Estimated by a model fitted to DFT

Fm-3m TiC(100) on R-3m KErTe2(10-14) | estimated r2SCAN+rVV10 (remark: this method failed a lab check: work of separation) | work of separation 0.7 J/m²
tetragonal TiAl(110)/cubic Li₂Se(110) stack | estimated r2SCAN+rVV10 (remark: this method failed a lab check: work of separation) | work of separation 1.1 J/m²